Surrogate-model predictions for known or invented materials (not calculations).

| compound | symmetry | theory | result |
|---|---|---|---|
| NbCdO₃Cl | Pnma | ML-HSE06 | ε_inf 3.8 |
| lead chromium tantalum oxide (Pb₂CrTaO₆) | Fm3̄m | ML-HSE06 | ε_inf 6.1 |
| Tl₇Nb₃B₄Se₉S₁₀ | Cmc2₁ | ML-HSE06 | ε_inf 6.6 |
| Ta₂Sc₂SrRa₃O₁₂ | P2₁/m | ML-r2SCAN | ε_inf 4.6 |
| Hf7VGaGe14O46 | C2/c | ML-HSE06 | ε_inf 3.7 |
| Bi₃As₂O₉ | P4bm | ML-HSE06 | ε_inf 4.6 |
| Y2MgMnO6 | P21/c | ML-r2SCAN+U and HSE06 | ε_inf 4.5 |
| Pt3Cd2O8 | R-3m | ML-r2SCAN | ε_inf 6.2 |
| Sc2SSe2 | C2 | ML-r2SCAN | electronic part of the relative permittivity at the r²SCAN level 8 |
| CaZnBO₃F | P6̄ | ML-r2SCAN | ε_inf 2.8 |
| Mg₂Ca₄Te₃S₃ | I4₁ | ML-r2SCAN | ε_inf 5.7 |
| Sc₂TmGe₆PN₁₀ | P6₃mc | ML-HSE06 | ε_inf 5.7 |